Machine-learning estimates, not calculations

estimated HSE06 run on monoclinic HfO2 (P21/c), interstitial Cr next to interstitial K (remark: shallow levels aren't counted) finished: (+1/0) charge transition level above the VBM = 4.6 eV